ZnBi0.06Sb1.94Te4 -> ML-estimated high-frequency dielectric constant: 21